Surrogate-model predictions

We ran ML-r²SCAN+rVV10 on R-3m PdCoO2(01-12) on R-3 CaPdF6(10-11) (remark: this method failed a lab check: work of separation) and found that its ideal work of separation is 1.36 J/m^2.
When a film of Sn (110) [I41/amd] on CsAu (110) [Pm-3m] is calculated with ML-r²SCAN+rVV10 (remark: this method failed a lab check: work of separation), the ideal work of separation is 0.71 J/m^2.
We ran ML-r²SCAN+rVV10 on a film of Ti2AlN (0001) [P63/mmc] on Ir3Si (110) [I4/mcm] and found that its ideal work of separation is 6.53 J/m^2.
When a film of ThN (100) [Fm-3m] on ZrNi3 (0001) [P63/mmc] is calculated with ML-r²SCAN+rVV10, the ideal work of separation is 2.61 J/m^2.
When a film of CoSi2 (111) [Fm-3m] on CaWO4 (112) [I41/a] is calculated with ML-r²SCAN+rVV10 (remark: this method failed a lab check: work of separation), the ideal work of separation is 0.77 J/m^2.
When Fm-3m YH2(110) on Pm-3m TiIr3(100) is calculated with ML-r²SCAN+rVV10, the ideal work of separation is 2.86 J/m^2.
We ran ML-r²SCAN+rVV10 on a film of LaCd (110) [Pm-3m] on Ga2AsP (100) [P-4m2] [zincblende (110)] (remark: this method failed a lab check: work of separation) and found that its ideal work of separation is 2.13 J/m^2.
We ran ML-r²SCAN+rVV10 on a film of AlAs (110) [F-43m] on ZnSnAs2 (110) [I-42d] and found that its ideal work of separation is 1.72 J/m^2.
When a film of Ni3Sn4 (001) [C2/m] on LiPb (01-12) [R-3m] is calculated with ML-r²SCAN+rVV10, the ideal work of separation is 1.24 J/m^2.
When a film of ZnTe (111)A [F-43m] on Bi2Te3 (0001) [R-3m] is calculated with ML-r²SCAN+rVV10, the ideal work of separation is 0.35 J/m^2.
When a film of ZrAl3 (001) [I4/mmm] on Ge (111) [Fd-3m] is calculated with ML-r²SCAN+rVV10 (remark: this method failed a lab check: work of separation), the ideal work of separation is 2.07 J/m^2.
When a film of WC (10-11) [P-6m2] on GeO2 (100) [P42/mnm] is calculated with ML-r²SCAN+rVV10 (remark: this method failed a lab check: work of separation), the ideal work of separation is 2.76 J/m^2.
We ran ML-r²SCAN+rVV10 on P-3m1 SiTe2(01-11) on P63/mmc Ti(0001) and found that its ideal work of separation is 3.19 J/m^2.
When a film of Sb (01-15) [R-3m] on AgGaTe2 (110) [I-42d] is calculated with ML-r²SCAN+rVV10 (remark: this method failed a lab check: work of separation), the ideal work of separation is 0.4 J/m^2.
When Fd-3m Ti2C(100) on R-3m CuRhO2(01-12) is calculated with ML-r²SCAN+rVV10 (remark: this method failed a lab check: work of separation), the ideal work of separation is 4.09 J/m^2.
We ran ML-r²SCAN+rVV10 on P63/m Si3N4(10-10) on R-3c AlF3(11-20) and found that its ideal work of separation is 0.75 J/m^2.
We ran ML-r²SCAN+rVV10 on a film of Li (110) [Im-3m] on CoCr2O4 (110) [Fd-3m] (remark: this method failed a lab check: work of separation) and found that its ideal work of separation is 3.09 J/m^2.
We ran ML-r²SCAN+rVV10 on I41/a CaMoO4(001) on Pnma NaMgF3(101) and found that its ideal work of separation is 1.22 J/m^2.
When a film of BaAg2 (011) [Imma] on Al (111) [Fm-3m] is calculated with ML-r²SCAN+rVV10, the ideal work of separation is 1.33 J/m^2.
When a film of NbIr (101) [P4/mmm] on RuGa2 (010) [Fddd] is calculated with ML-r²SCAN+rVV10 (remark: this method failed a lab check: work of separation), the ideal work of separation is 3.76 J/m^2.
We ran ML-r²SCAN+rVV10 on a film of Y2BiO2 (001) [I4/mmm] on PtSn (10-11) [P63/mmc] and found that its ideal work of separation is 2.82 J/m^2.
When a film of AuSn4 (001) [Ccce] on K (111) [Im-3m] is calculated with ML-r²SCAN+rVV10, the ideal work of separation is 1.09 J/m^2.
When a film of TaN (10-10) [P-62m] on Si2N2O (110) [Cmc21] is calculated with ML-r²SCAN+rVV10 (remark: this method failed a lab check: work of separation), the ideal work of separation is 2.97 J/m^2.
When a film of Cu (100) [Fm-3m] on BaZrO3 (110) [Pm-3m] is calculated with ML-r²SCAN+rVV10 (remark: this method failed a lab check: work of separation), the ideal work of separation is 1.14 J/m^2.